Machine-learning estimates, not calculations

formula & theory & remark & ideal work of separation (W$_{sep}$) [J/m²] \\
\hline
cubic FeRh(110)/cubic Mg$_{2}$Si(110) junction & surrogate r²SCAN+rVV10 & this method failed a lab check: work of separation & 2.48 \\
cubic Sc$_{3}$InN(110)/tetragonal Ta$_{3}$B$_{2}$(110) junction & surrogate r²SCAN+rVV10 & - & 3.17 \\